{"compound": "orthorhombic AuGaO₅Si", "space_group": "Pnnm, orthorhombic", "system": "potassium incorporated on the gallium sublattice, in the growth environment that most promotes this defect", "method": "ML-r2SCAN with HSE06 band edges", "remark": "further charges may be stable", "formation energy with Fermi level in mid gap [eV]": 4.67}
{"compound": "orthorhombic MgO₄PdTa", "space_group": "Cmcm, orthorhombic", "system": "palladium on the magnesium site, in the growth environment that most promotes this defect", "method": "ML-r2SCAN with HSE06 band edges", "remark": "further charges may be stable", "formation energy with Fermi level in mid gap [eV]": 0.78}
{"compound": "monoclinic Al₂GaSb₃", "space_group": "Cc, monoclinic", "system": "ruthenium incorporated on the gallium sublattice, in the growth environment that most promotes this defect", "method": "ML-r2SCAN+rVV10 with HSE06 band edges", "remark": "further charges may be stable", "formation energy with Fermi level in mid gap [eV]": 2.58}
{"compound": "tetragonal Ag₅F₈La", "space_group": "I4̄m2, tetragonal", "system": "magnesium incorporated on the lanthanum sublattice", "method": "an ML model of the study of a defect (r2SCAN, against HSE06's band edges)", "remark": "further charges may be stable", "defect's formation energy in mid-gap, under the growth that favours it [eV]": 0.65}